1. CoIr2Te6 [C2/m]: ML-DFT (r2SCAN) vm 2.58 km s⁻¹
2. Zr3VGe6 [R-3]: ML-DFT (r2SCAN) vm 3.70 km s⁻¹